- Co1 O2 Y2 (space group I4/mmm, no. 139): ML-r2SCAN+rVV10 width of the hyperbolic region 0.847 eV